Estimated by a model fitted to DFT

bixbyite In2O3 (Ia-3), Ta on In's site next to interstitial Fe | estimated hybrid DFT (HSE06) | E_b (positive if bound) for Fermi energy at the conduction band edge: 0.05 eV
monoclinic HfO2 (P21/c), S on O's site next to interstitial Na | ML-predicted hybrid DFT (HSE06) | E_b (positive if bound) for S_O (q = 0) + Na_i (q = 0) ⇌ (S_O–Na_i) (q = 0): 0.34 eV
wurtzite gallium nitride (P6_3mc, no. 186), Br–K complex (Br_N–K_i) | surrogate hybrid DFT (HSE06) | E_b (positive if bound) for Br_N (q = +2) + K_i (q = +1) ⇌ (Br_N–K_i) (q = +3): -0.83 eV
4H-SiC (P63mc), Te on Si's site next to vanadium (V, which isn't a vacancy) on Si's site | estimated hybrid DFT (HSE06) | E_b (positive if bound) for Fermi energy at the conduction band edge: 0.47 eV
beta-Si3N4 (P63/m), Al on Si's site next to Al on Si's site | ML-hybrid DFT (HSE06) | E_b (positive if bound) for neutral pair from neutral constituents: 0.31 eV
carbon (Fd-3m, no. 227), F–P complex (F_C–P_C) | ML-predicted hybrid DFT (HSE06) | E_b (positive if bound) for F_C (q = -2) + P_C (q = 0) ⇌ (F_C–P_C) (q = -2): 5.41 eV
α-quartz germania (P3_121, no. 152), Be–Fe complex (Be_Ge–Fe_Ge) | ML-hybrid DFT (HSE06) | E_b (positive if bound) for Fermi level at the host's own trapped hole's level: 0.62 eV
HZO (Pc, no. 7), Na–Na complex (Na_Zr–Na_i), modeled as an ordered alloy | ML-predicted hybrid DFT (HSE06) | E_b (positive if bound) for Na_Zr (q = -1) + Na_i (q = +1) ⇌ (Na_Zr–Na_i) (q = 0): 0.63 eV